ML-r2SCAN+U gives tetragonal Mn2ZrOF10 in P-4 a distance to the next valence band of its spin of 0.008 eV.

ML-r2SCAN+U predicts that CoPd2F6 in P42/mnm has a distance to the next valence band of its spin of 0.003 eV.

ML-r2SCAN+rVV10 predicts that monoclinic WCuCsS4 in P21/m has a distance to the next valence band of its spin of 0.008 eV.

ML-r2SCAN+U gives La2Sb4Te9Ir3F3 in P4/nmm a distance to the next valence band of its spin of 0.013 eV.

ML-r2SCAN+U predicts that cubic YNMO in Fm-3m has a distance to the next valence band of its spin of 0.077 eV.

ML-r2SCAN+rVV10 predicts that tetragonal YGdO2At2 in P4mm has a distance to the next valence band of its spin of 0.007 eV.

ML-r2SCAN+U predicts that trigonal V2FeBa3O9 in P31m has a distance to the next valence band of its spin of 0.937 eV.

ML-r2SCAN+rVV10 gives C14H30CuCl8O2W2 in P-1 a distance to the next valence band of its spin of 0.188 eV.

ML-r2SCAN+U+rVV10 gives monoclinic VRb2IBr5 in P21 a distance to the next valence band of its spin of 0.006 eV.

ML-r2SCAN+U predicts that CsNiV3O9 in R3 has a distance to the next valence band of its spin of 0.030 eV.

ML-r²SCAN predicts that tetragonal CuGa2O4 in I4/mmm has a distance to the next valence band of its spin of 0.513 eV.

ML-r2SCAN+U predicts that Ba4Sr2CaNi2Mo3O18 in P-1 has a distance to the next valence band of its spin of 0.008 eV.

ML-r²SCAN predicts that monoclinic Fe3Th6Cs2Te16 in C2/m has a distance to the next valence band of its spin of 0.075 eV.

ML-r2SCAN+rVV10 gives rhombohedral NpFrBr6 in R-3m a distance to the next valence band of its spin of 0.061 eV.

ML-r²SCAN gives monoclinic PbMnP2O8 in C2/m a distance to the next valence band of its spin of 0.115 eV.

ML-r²SCAN predicts that monoclinic IrAgF5 in C2/c has a distance to the next valence band of its spin of 0.062 eV.

ML-r2SCAN+U predicts that trigonal Ga4Ru2O9 in P-3c1 has a distance to the next valence band of its spin of 0.008 eV.

ML-r2SCAN+U gives monoclinic MoCuF5 in C2/c a distance to the next valence band of its spin of 0.103 eV.

ML-r2SCAN+U gives hexagonal CoTl6F8 in P63 a distance to the next valence band of its spin of 0.012 eV.

ML-r2SCAN+U+rVV10 predicts that HfVCl6 in P-31m has a distance to the next valence band of its spin of 0.000 eV.

ML-r2SCAN+U+rVV10 gives triclinic PbVTl4NaBr6Cl6 in P-1 a distance to the next valence band of its spin of 0.076 eV.

ML-r2SCAN+U gives Dy2NiMnO6 in P21/c a distance to the next valence band of its spin of 0.002 eV.

ML-r2SCAN+U gives cubic TiFeBiBaO6 in F-43m a distance to the next valence band of its spin of 0.000 eV.

ML-r2SCAN+rVV10 predicts that K2PuBr2H4 in C2/m has a distance to the next valence band of its spin of 0.125 eV.